# Approximate values from a learned model for real and hypothetical materials (not calculations)

Q: What does ML-DFT (r2SCAN) give for Ca/Mg site exchange in CaGe<sub>6</sub>Mg<sub>11</sub>O<sub>24</sub> in P-3 (charge: 0)?
A: The formation energy of a close antisite pair is 1.15 eV.

Q: What does ML-DFT (r2SCAN) give for Zn and Sn on each other's sites in ZnSnP2 in I-42d (charge: 0)?
A: The formation energy of a close antisite pair is 0.84 eV.

Task: estimate the ML-DFT (r2SCAN) result for Cr and Mn on each other's sites in Cr3Mn3B4 in Amm2 (charge: 0).
Answer: formation energy of a close antisite pair 0.15 eV

Task: estimate the ML-DFT (r2SCAN) result for Sc and Nb on each other's sites in ScNbO4 in Pnc2 (charge: 0).
Answer: formation energy of a close antisite pair 0.50 eV

Q: What does ML-DFT (r2SCAN) give for C/Cs site exchange in C<sub>14</sub>Cs<sub>3</sub> in R-3 (charge: 0)?
A: The formation energy of a close antisite pair is 6.45 eV.

Q: What does ML-r2SCAN+rVV10 give for Ge and Y on each other's sites in GeY3Te4 in Pm-3m (charge: 0)?
A: The formation energy of a close antisite pair is 1.94 eV.

Task: estimate the ML-DFT (r2SCAN) result for Co/V site exchange in CoGeV in Pnma (charge: 0).
Answer: formation energy of a close antisite pair 1.78 eV

Q: What does ML-DFT (r2SCAN) give for Ca/Ag site exchange in Ag<sub>10</sub>CaZn<sub>2</sub> in Fmmm (charge: 0)?
A: The formation energy of a close antisite pair is 0.95 eV.

Task: estimate the ML-DFT (r2SCAN) result for Sc/Zr site exchange in N<sub>3</sub>Sc<sub>2</sub>Zr in P-3m1 (charge: 0).
Answer: formation energy of a close antisite pair -0.18 eV

Q: What does ML-DFT (r2SCAN) give for Al/Ge site exchange in AlGeTi<sub>6</sub> in P-6m2 (charge: 0)?
A: The formation energy of a close antisite pair is 0.13 eV.

Task: estimate the ML-DFT (r2SCAN) result for Be/Ge site exchange in Be<sub>2</sub>GeP<sub>4</sub> in Pnma (charge: 0).
Answer: formation energy of a close antisite pair 0.97 eV

Q: What does ML-DFT (r2SCAN) give for Ca/Ir site exchange in Ca<sub>3</sub>Ir<sub>5</sub> in Cmcm (charge: 0)?
A: The formation energy of a close antisite pair is 2.94 eV.